Crystal & Method & Remark & Formation energy relative to the pure elements [eV per atom] \\
\hline
amorphous Se-Te-Ge (16 at.% Te and 6 at.% Ge, balance Se) & ML-r2SCAN+rVV10 & a learned potential made the glass & 0.06 \\
amorphous potassium silicon boron oxide (Si/(K+Si+B) = 0.4, B/(K+Si+B) = 0.18) & ML-r2SCAN+rVV10 & a learned potential made the glass & -2.66 \\